ML estimates for possibly hypothetical materials (not calculations).

[ML-r²SCAN] Ta2Nb5Cr (I4/mmm): estimated VBM–CBM gap = 0.0 eV
[ML-DD-RSH-CAM] tetragonal BaGe2P2 (P4_2mc), O on the P site (OP) (remark: further charges may be stable): donor level (+1/0) above Ev = 0.9 eV
[ML-r²SCAN] Y3Hf2VS2O8F2 (P-1): estimated VBM–CBM gap = 1.1 eV
[ML-r2SCAN+rVV10 with HSE06 band edges] Fe(110) deposited on LaInO3(010): ΦBn = 1.4 eV